{"compound": "NaMgAs", "space_group": "P4/nmm", "method": "ML-r²SCAN", "net magnetic moment [μB/atom]": 0.000}
{"compound": "Ba2Sn8Al2P2O3", "space_group": "No. 139", "method": "ML-r2SCAN+rVV10", "net magnetic moment [μB/atom]": 0.000}
{"compound": "PdMg5Ga3", "space_group": "No. 193", "method": "ML-r²SCAN", "net magnetic moment [μB/atom]": 0.000}
{"compound": "TeSO", "space_group": "No. 189", "method": "ML-HSE", "net magnetic moment [μB/atom]": 0.000}